Estimates, from a fitted model

Columns: ML-estimated refractive index; ML-estimated formation enthalpy [eV/atom]; ML-estimated melting point [K]
Cr6Eu2Mg4O27Rb4 1.87, -2.35, 1242
Cl9CsCuPb2Pd 1.93, -1.20, 678
Ba3CdO12Ti4 2.31, -3.22, 1715
Cl6InK2Li 1.65, -1.92, 808
BF15O3Se3 1.37, -1.76, 285
As6Fe4LaTe6 4.86, -0.40, 1236
Pb0.81Cd0.19F2 1.76, -2.35, 1024
Bi3Sb5O12 2.31, -1.39, 1014
Cl21Cs6Rb3Sc4 1.64, -2.42, 1014
Br6Cs3Rh 1.81, -1.50, 825
Pnnm Ca0.95Zn0.05Cl2 1.62, -2.70, 1013
P-1 As2CoMg2O8 1.74, -2.06, 1524
F6IrZn 1.67, -1.97, 760
O25Sn3Te10Ti 2.15, -1.40, 1054
Er0.03Bi0.97SeCl 3.11, -0.71, 835
AlN4NbZn2 2.44, -0.89, 1915
CaH4O6Se 1.56, -1.48, 712
Be2O4Pb 2.10, -2.15, 1586
Pnma GaO3Sc 2.05, -3.08, 2025
AuLiO6Si2 1.80, -2.27, 1173
Li2Mg2S12Te3 2.61, -0.58, 742
BaO9TiZr3 2.16, -3.62, 2214
B2Ba11Co3NiO18 1.97, -2.62, 1643
CuO8P2Zn2 1.72, -2.13, 1314
TeH8Br6N2 1.99, -0.35, 419
ClF5 1.48, -0.71, 163
AgBaFS 2.16, -2.24, 1392
CuO7Si2Sr2 1.70, -2.95, 1847
O7P2PdSr 1.72, -2.47, 1312
AsH2KSe4 2.32, -0.37, 559
FeAs0.7V0.3O4 2.08, -1.72, 1268
B0.92Se0.08 2.66, -0.21, 2230